Properties predicted by machine learning for materials that may not exist

At the ML-DFT-r2SCAN level, LaZr₂Sc₂NbAlB (space group Pm) shows a predicted electronic band gap of 0.00 eV. At the ML-rev-vdW-DF2 level, Y₂Bi₃Br₅O₅ (space group P1) shows a predicted electronic band gap of 2.54 eV. According to ML-DFT-r2SCAN, Hf6Zr2MnSi8W3 (space group Pm) has a plasma energy of 2.19 eV. According to ML-r²SCAN+rVV10, Sc₃Bi₂F (scandium bismuth fluoride) (space group Pnma) has a plasma energy of 1.79 eV. At the ML-r²SCAN+rVV10 level, the (101̄) surface of SnCa₂O₄ (tin calcium oxide) (space group C2/c) (from the bulk band edges) shows an ionization potential (IP) of 5.44 eV. At the ML model of a dielectric-dependent hybrid with spin–orbit coupling level, the lead metastannate–CaZr₀.₇₅Ti₀.₂₅O₃ heterointerface on PbSnO₃(001) (remark: this method failed a lab check) shows a CBO (CaZr₀.₇₅Ti₀.₂₅O₃ relative to PbSnO₃) of 0.88 eV. According to ML-DFT-HSE06, the P_S defect in ZnGaPS (space group R3m) (remark: further charges may be stable) has a (0/−) CTL above the VBM of 0.18 eV. At the ML-DFT-r2SCAN level, IrPt₂Zn₃ intermetallic (space group Cmmm) shows a bulk elastic modulus of 210 GPa. According to ML-r²SCAN with HSE06 band edges, ScRh3 on CdSe(10-10) (remark: this method failed a lab check) has an n-type Schottky barrier of -0.26 eV. At the ML-DFT-r2SCAN level, amorphous Ga91Al9 oxide (remark: a learned potential made the glass) shows an energy of formation per atom of -2.32 eV per atom. According to ML-r²SCAN+rVV10, Sr₂ZnBiP (strontium zinc bismuth phosphide) (space group Cmc2₁) has a predicted electronic band gap of 0.33 eV. At the ML-r²SCAN+rVV10 level, cubic rubidium iodide (100) deposited on rhombohedral RbLuO₂(101̄4) (remark: this method failed a lab check) shows an ideal work of separation of 0.30 J m-2. According to ML-r²SCAN+rVV10 with HSE06 band edges, 1L-ZrSe₂ supported on titanium disulfide (remark: this method failed a lab check) has an n-type Schottky barrier of 0.88 eV. At the ML-DFT-r2SCAN level, GdIrO3 (space group R-3) shows a bulk elastic modulus of 185 GPa. According to ML-r²SCAN with HSE06 band edges, silicon(001) with a rhenium diboride overlayer, with interfacial Li (remark: this method failed a lab check) has an n-type Schottky barrier of 0.37 eV. According to ML-DFT-PBEsol, V2CrCo3Mo3 (space group P-4m2) has an E_form of -0.10 eV per atom. According to ML-r²SCAN+rVV10 on a learned potential's paths, Cd migration by the vacancy mechanism in Cd2HfS4 (space group I4/mmm) (charge: 2, path: the easiest) has a diffusion barrier of 0.67 eV. According to ML-DFT-r2SCAN, Ti2TcMn (space group Fm-3m) has a shear elastic modulus of 57 GPa. At the ML-r²SCANh level, C₇H₁₅BrN₂O (space group P2₁) shows an E_form of -0.30 eV per atom. At the ML-r²SCAN+rVV10 level, the (001) surface of indium titanate (In₂TiO₅) (space group P1̄) shows an ionization potential (IP) of 6.87 eV. At the ML model of a dielectric-dependent hybrid with spin–orbit coupling level, the β-Al₀.₅In₀.₂₅Ga₁.₂₅O₃–β-AlIn₀.₂₅Ga₀.₇₅O₃ heterointerface on β-Al₀.₅Ga₁.₅O₃(001) (remark: this method failed a lab check) shows a VBO (β-Al₀.₅In₀.₂₅Ga₁.₂₅O₃ relative to β-AlIn₀.₂₅Ga₀.₇₅O₃) of 0.21 eV. At the ML-r²SCAN+U+rVV10 level, the (101̄3) surface of Au₃Cr₇O₁₂ (gold chromium oxide) (space group P3̄1m) shows an ionization potential (IP) of 5.05 eV. According to ML-DFT-r2SCAN, Ba₂Tb₃Si₂O₈F₅ (space group Pba2) has a static dielectric constant κ of 11.1. According to ML-r²SCAN+rVV10, non-crystalline silicon aluminum oxynitride (Al/(Si+Al) = 0.47, N/(N+O) = 0.43) (remark: a learned potential made the glass) has a mass density (ρ) of 2.93 g/cm^3.